Estimates from a network trained on simulations for materials that may not exist (not calculations).

Tm3Nb3Rh9Si2 [Fmmm] was studied in ML-r2SCAN meta-GGA, where its interband ε2 (5 eV) equals 10.4.
Mn₆Zr₄RbO₁₅ [Im3̄m] was studied in ML-r²SCAN+U, where its log moment slope with log volume equals 0.13.